Estimates from a network trained on simulations for possibly hypothetical materials (not first-principles results).

formula  symmetry  method  compression modulus [GPa]
ThSiC2  Cmce, orthorhombic  ML-r²SCAN+rVV10  172
Ti5W3Cd2  P4mm, tetragonal  ML-r²SCAN+rVV10  143